All values below are estimates from a machine-learned model of what the named method would give, not calculations or measurements. Some random noise has been added.

Property: binding energy (drop in energy from two distant neutral defects to one neutral pair); system: interstitial O and the F-on-As substitution in adjacent positions in the AlAs (F-43m) lattice; ML-predicted HSE06 value: 4.0 eV.
Using ML-predicted HSE06, we find that the pair binding energy (neutral charge states, negative if unbound) for the Co-on-W substitution immediately neighbouring Mn on the W sublattice in monolayer WS2 is about 0.85 eV.
At the ML-predicted HSE06 level, the neutral-pair binding energy (positive when the pair is more stable than its separate neutral parts) for a complex of the Ga vacancy and the Pt_Zn substitutional defect at nearest-neighbour separation in InGaZnO4 (P2/m) is 3.5 eV.
Property: defect-defect binding energy; system: the first-neighbour pair formed by the Cr_W substitutional defect and one Br atom in place of a host S atom in WS2 (P63/mmc) (remark: all defects neutral); ML-predicted HSE06 value: about 1.58 eV.
For a complex of the O interstitial and a single Br atom replacing O at nearest-neighbour separation in TiO2 (I41/amd), the ML-predicted HSE06 neutral binding energy (referenced to the two isolated neutral defects, positive if pairing is favoured) is 1.87 eV.
In this work, the neutral-pair binding energy (positive when the pair is more stable than its separate neutral parts) for S occupying one O site paired with interstitial Al at nearest-neighbour distance in wurtzite ZnO at the ML-predicted HSE06 level is -0.5 eV.
Here the neutral-pair binding energy (positive when the pair is more stable than its separate neutral parts) for an extra Zr atom between lattice sites and vanadium on the W sublattice side by side in bulk 2H-WSe2 is given by ML-predicted HSE06 as 2.1 eV.
Applied to the 1NN complex of substitutional N on the P site with Ba on the Ga sublattice in zinc-blende GaP, ML-predicted HSE06 gives the pairing energy (isolated neutral defects minus neutral pair, positive if bound) as 1.57 eV.
Within the ML-predicted HSE06 approximation, the defect-defect binding energy for the nearest-neighbour configuration of F occupying one As site and Mg substituting for Al in AlAs (remark: all defects neutral) takes the value about 2.71 eV.
